crystal & theory & shortest distance across [Å] \\
\hline
NaYS$_2$(10$\bar{1}$4) (R$\bar{3}$m)/Na$_2$Te(110) (Fm$\bar{3}$m) junction & ML-r²SCAN+rVV10 & 2.84 \\
Nb$_3$Sn(100) (Pm$\bar{3}$n)/GaAs(111)B (F$\bar{4}$3m) junction & ML-r²SCAN+rVV10 & 2.54 \\
Li$_2$O(111) (Fm$\bar{3}$m)/LaOF(001) (P4/nmm) junction, fit 2 & ML-r²SCAN+rVV10 & 1.80 \\
BaTe$_3$(001) (P$\bar{4}$2$_1$m)/Na$_2$S(111) (Fm$\bar{3}$m) junction & ML-r²SCAN+rVV10 & 2.99 \\
NbN(100) (Fm$\bar{3}$m)/Si(100) (Fd$\bar{3}$m) junction & ML-r²SCAN+rVV10 & 2.04 \\
Mo$_2$C(101) (Pbcn)/Pb$_3$O$_4$(100) (Pbam) junction & ML-r²SCAN+rVV10 & 1.93 \\
Dy$_2$O$_2$Te(103) (I4/mmm)/Sb$_2$Te$_3$(0001) (R$\bar{3}$m) junction & ML-r²SCAN+rVV10 & 3.18 \\
Ta(110) (Im$\bar{3}$m)/Cu$_2$WS$_4$(001) (I$\bar{4}$2m) junction & ML-r²SCAN+rVV10 & 2.40 \\
Im-3m Cr(111) on P6/mmm LaZn5(0001) & ML-r²SCAN+rVV10 & 2.54 \\
R-3m Bi4Se3(0001) on P-3m1 CaMg2Sb2(10-11) & ML-r²SCAN+rVV10 & 2.79 \\
YIr$_2$(110) (Fd$\bar{3}$m)/Cu(100) (Fm$\bar{3}$m) junction & ML-r²SCAN+rVV10 & 2.43 \\
Nd$_2$O$_2$S(01$\bar{1}$1) (P$\bar{3}$m1)/NaCl(100) (Fm$\bar{3}$m) junction & ML-r²SCAN+rVV10 & 2.37 \\